Learned estimates of DFT results (not calculations)

With ML-r²SCAN, we obtain for a (010)-oriented surface of thallium(III) chloride (TlCl3) (space group No. 63) a valence band maximum below the vacuum level of 8.25 eV.

With ML-r²SCAN+U+rVV10, we obtain for a (100)-oriented surface of RhO(ClO4) (space group No. 15) a valence band maximum below the vacuum level of 7.31 eV.

Calculations on the (001) surface of CsNaCuAs (space group P21/m) with ML-r²SCAN+rVV10 yield a valence band maximum below the vacuum level of 1.45 eV.

With ML-r²SCAN+rVV10, we obtain for a (021)-oriented surface of In4SeS5 (space group No. 59) a valence band maximum below the vacuum level of 6.40 eV.

With ML-r²SCAN+rVV10, we obtain for the (110) surface of BaSe3 (space group P4mm) a valence band maximum below the vacuum level of 4.31 eV.

Calculations on a (001)-oriented surface of Al2CO5 (space group No. 141) with ML-r²SCAN yield a valence band maximum below the vacuum level of 7.43 eV.

Calculations on a (01-1)-oriented surface of SrCoMn(PO4)2 (space group No. 2) with ML-r²SCAN+U yield a valence band maximum below the vacuum level of 5.97 eV.

Calculations on a (201)-oriented surface of Rb7NaSi8 (space group No. 205) with ML-r²SCAN yield a valence band maximum below the vacuum level of 2.37 eV.

With ML-r²SCAN, we obtain for a (01-15)-oriented surface of TlTaBr3Cl3 (space group No. 160) a valence band maximum below the vacuum level of 7.27 eV.

Calculations on a (110)-oriented surface of CuMg2GaSe4 (space group No. 31) with ML-r²SCAN yield a valence band maximum below the vacuum level of 5.39 eV.

Calculations on a (0001)-oriented surface of Al3MoO6 (space group No. 148) with ML-r²SCAN+U yield a valence band maximum below the vacuum level of 5.16 eV.

With ML-r²SCAN+rVV10, we obtain for the (12-1) surface of Ba2GeAs2 (space group P21/c) a valence band maximum below the vacuum level of 3.13 eV.

With ML-r²SCAN+rVV10, we obtain for a (110)-oriented surface of Rb7NbAs4 (space group No. 31) a valence band maximum below the vacuum level of 2.09 eV.

Calculations on the (010) surface of Na4Sn3F18 (space group C2/c) with ML-r²SCAN yield a valence band maximum below the vacuum level of 9.60 eV.

With ML-r²SCAN, we obtain for a (013)-oriented surface of LCO (LiCoO2) (space group No. 62) a valence band maximum below the vacuum level of 4.38 eV.

Calculations on a (010)-oriented surface of RbCd(SCN)3 (space group No. 14) with ML-r²SCAN+rVV10 yield a valence band maximum below the vacuum level of 6.16 eV.

Calculations on a (010)-oriented surface of HgSiO3 (space group No. 15) with ML-r²SCAN yield a valence band maximum below the vacuum level of 7.23 eV.

With ML-r²SCAN+rVV10, we obtain for a (100)-oriented surface of Cd2GeTe4 (space group No. 82) a valence band maximum below the vacuum level of 5.22 eV.

With ML-r²SCAN, we obtain for the (130) surface of MgAl2O4 (space group Cmcm) a valence band maximum below the vacuum level of 5.67 eV.

Calculations on a (110)-oriented surface of LaHfCu3As4O12 (space group No. 2) with ML-r²SCAN+rVV10 yield a valence band maximum below the vacuum level of 5.19 eV.

Calculations on a (010)-oriented surface of BaZr3O4N2 (space group No. 8) with ML-r²SCAN+U yield a valence band maximum below the vacuum level of 4.55 eV.

With ML-r²SCAN, we obtain for the (31-1) surface of Sr2(O2)F2 (space group C2/m) a valence band maximum below the vacuum level of 4.67 eV.

With ML-r²SCAN+rVV10, we obtain for a (100)-oriented surface of Ba3Nb2S9 (space group No. 14) a valence band maximum below the vacuum level of 5.15 eV.

Calculations on a (20-1)-oriented surface of Cs6Cr2Se7 (space group No. 5) with ML-r²SCAN+rVV10 yield a valence band maximum below the vacuum level of 3.06 eV.

Calculations on a (100)-oriented surface of Sr5O2(PO3)(PO4) (space group No. 4) with ML-r²SCAN yield a valence band maximum below the vacuum level of 3.21 eV.

With ML-r²SCAN+rVV10, we obtain for the (10-14) surface of CaZn(GeO3)2 (space group R-3) a valence band maximum below the vacuum level of 6.87 eV.

Calculations on a (001)-oriented surface of Na3Cr3VO8 (space group No. 5) with ML-r²SCAN yield a valence band maximum below the vacuum level of 1.43 eV.

With ML-r²SCAN, we obtain for the (110) surface of AgGaSe2 (space group I-42d) a valence band maximum below the vacuum level of 5.90 eV.

With ML-r²SCAN, we obtain for a (100)-oriented surface of Cu2Si3Ag4Se9 (space group No. 14) a valence band maximum below the vacuum level of 5.25 eV.

Calculations on a (2-1-12)-oriented surface of Na3Ag2AuGa6O12 (space group No. 162) with ML-r²SCAN yield a valence band maximum below the vacuum level of 4.77 eV.

With ML-r²SCAN, we obtain for a (10-1)-oriented surface of BaBSe3 (space group No. 14) a valence band maximum below the vacuum level of 4.86 eV.

Calculations on a (100)-oriented surface of molybdenum(VI) oxide (MoO3) (space group No. 227) with ML-r²SCAN yield a valence band maximum below the vacuum level of 8.28 eV.